AgBe2AlTe4 (space group Pmn2_1) / ML-r²SCAN+rVV10 / mh: 0.52 m_0
Cd15Sn2GeS24 (space group P-6m2) / ML-r2SCAN meta-GGA / shear modulus μ: 19.3 GPa
MnCrF5 (space group Cmcm), (110) surface, from the bulk band edges / ML-HSE06 hybrid DFT / VBM depth below vacuum: 7.78 eV
a-La0.68W0.24Ti0.08O1.9 / ML-r²SCAN with HSE06's shift (remark: a learned potential made the glass; this method failed a lab check) / predicted Tauc optical gap: 4.41 eV
amorphous Zn54Ga28Mo18 oxide / ML-r²SCAN+rVV10 (remark: a learned potential made the glass) / energy of formation ΔEf: -1.89 eV/atom
GdYZrV2Ge (space group C2/m) / ML-r2SCAN meta-GGA / plasma frequency ωp: 1.90 eV
Cr3Zr on amorphous ZrO2 / ML-r2SCAN meta-GGA (remark: a learned potential made the glass) / W_sep (unrelaxed): 3.63 J/m2
Ba3Te2Se (space group P3m1) / ML-r²SCAN and r²SCAN+rVV10 / εs: 11.2
K7YIrTa7O24 (space group P1) / ML-HSE06 hybrid DFT / high-frequency dielectric constant: 4.66
Pd19Ge5 (space group P-3), (10-10) surface / ML-r2SCAN meta-GGA / specific surface energy: 1.48 J/m2
RbPt2S3 (space group R-3m), F atom occupying a S lattice site (F(S)) / ML-r²SCAN with HSE06 band edges (remark: further charges may be stable) / transition level ε(0/-) measured from the VBM: 1.67 eV
BaSrSi(001) (space group Pnma), from the bulk band edges / ML-r2SCAN meta-GGA / VBM depth below vacuum: 2.09 eV
NaCuRhF6 (space group P4_2nm) / ML-HSE06 hybrid DFT / predicted energy band gap: 2.90 eV
InAlAs (In content 31.25%)/CdMgS (Cd content 75%) heterostructure, coherently strained to (001)-oriented InP / ML-HSE06 + SOC (remark: this method failed a lab check) / CBO (Cd0.75Mg0.25S relative to In0.3125Al0.6875As): -0.59 eV
HfGe2O6 (space group C2/c), Nb atom occupying a Hf lattice site (Nb(Hf)) / ML-r²SCAN with HSE06 band edges (remark: further charges may be stable) / transition level ε(+/0) measured from the VBM: 4.02 eV
CaPb4Se5 (space group I4/mmm) / ML-r²SCAN+rVV10 / predicted energy band gap: 0.93 eV
Ti (titanium) (space group P6_3/mmc), isolated Cr impurity / ML-r2SCAN meta-GGA / solution energy relative to the elemental solute: 0.58 eV
MgMoN2 (space group R-3m) / ML-r2SCAN meta-GGA / electron-phonon resistivity at 300 K: 67 μΩ-cm
Nb3NiAl2N (space group Fd-3m), neutral N monovacancy (V(N)), N-rich growth conditions / ML-r2SCAN meta-GGA / E_form: 3.81 eV
Re(0001)/LaB6(111) (calcium hexaboride type) interface / ML-r²SCAN+rVV10 (remark: this method failed a lab check) / interfacial cleavage energy: 2.95 J/m2
InVO4 (indium vanadate) (space group I4_1/a), vanadium interstitial / ML-r²SCAN with HSE06 band edges (remark: further charges may be stable) / transition level ε(0/-) measured from the VBM: 3.24 eV
TaNb3Ga2C2 (space group P3m1) / ML-r2SCAN meta-GGA / heat of formation: -0.59 eV/atom
Tc in the Mo matrix (T = 600 K) / ML-r2SCAN meta-GGA / ΔG_seg at grain boundaries: -0.37 eV
Co3In2Sn2 (space group Immm) / ML-r2SCAN meta-GGA / plasma frequency ωp: 3.18 eV
Ba3LaNb8 (space group R3m) / ML-r2SCAN meta-GGA / bulk modulus: 54 GPa
Ho2Fe3Al (space group R-3m) / ML-r2SCAN meta-GGA / electron-phonon resistivity at 300 K: 57 μΩ-cm
a-S0.45As0.32Ga0.23 / ML-r²SCAN+rVV10 (remark: a learned potential made the glass) / energy of formation ΔEf: -0.34 eV/atom
AlScO3–InAs interface / ML-r²SCAN with hybrid band edges (remark: a learned potential made the glass; this method failed a lab check) / CBO (AlScO3 relative to InAs): 3.61 eV
RuIr3CrGe3 (space group R3) / ML-r²SCAN+rVV10 / shear modulus μ: 75 GPa
YAlSe3 (space group R3m) / ML-HSE06 hybrid DFT / predicted energy band gap: 1.78 eV
amorphous tantalum silicon oxynitride (Ta0.8Si0.2O0.96N0.96) / ML-r2SCAN meta-GGA (remark: a learned potential made the glass) / dielectric constant κ (static): 20.7
KSbTe2(22-1) (space group C2/c) / ML-r2SCAN meta-GGA / specific surface energy: 0.17 J/m2